# Approximate values from a learned model

Calculations on amorphous SiO2-Al2O3-ZrO2-TiO2 (26.1 mol% ZrO2, 17 mol% TiO2 and 13.6 mol% Al2O3, balance SiO2) with ML-r²SCAN+rVV10 (remark: a learned potential made the glass) yield a dens. of 3.4 g/cm3.